# Neural-network predictions for possibly hypothetical materials (not first-principles results)

Ba3CoTa2O9 [Cmcm], (001) surface, from the bulk band edges by ML-r2SCAN+U → valence band maximum below the vacuum level 4.76 eV
F4 Pd1 [P2/c, monoclinic] by ML-r2SCAN+rVV10 → rigidity modulus 20.9 GPa
Ti3Cu4 on CdS(0001) by ML-r2SCAN with HSE06 band edges (remark: this method failed a lab check) → electron barrier height -0.20 eV
ZnO/Zn0.8125Mg0.1875O heterojunction on a (0001) Al0.4375Ga0.5625N substrate by ML-HSE06 + spin-orbit coupling (remark: this method failed a lab check) → conduction band step from ZnO to Mg0.1875Zn0.8125O 0.25 eV
Ce(001) on SrHfO3(001) (orthorhombic perovskite structure) by ML-r2SCAN+rVV10 with HSE06 band edges → electron barrier height 0.97 eV
Cu2 In1 Pd3 [Cm, monoclinic] by ML-r2SCAN → predicted E_g 0.00 eV
amorphous Al62Sn35In3 oxide by ML-r2SCAN (remark: a learned potential made the glass) → static relative permittivity 11.3
amorphous Ge34Te31Se35 by ML-r2SCAN with HSE06's shift (remark: a learned potential made the glass; this method failed a lab check) → predicted Tauc gap 0.83 eV
La4 Rh7 Sb6 [Im-3m, cubic] by ML-r2SCAN → B_0 113 GPa
Re1 Ru1 Tb1 [Imma, orthorhombic] by ML-r2SCAN, quasi-harmonic to first order → α_V/3 at 300 K (r2SCAN) 6.9 ×10⁻⁶ K⁻¹
h-BN monolayer on a Ta2Se electrode by ML-r2SCAN+rVV10 with HSE06 band edges (remark: this method failed a lab check) → electron barrier height 2.65 eV
SiBNbOx glass (Si:B:Nb = 69:16:15) by ML-r2SCAN+rVV10 (remark: a learned potential made the glass) → per-atom formation energy -2.88 eV per atom